## a-S4Sb21Si12Te63
ML-r2SCAN+D3 results
remark: a learned potential made the glass
predicted gap without tail states: 1.1 eV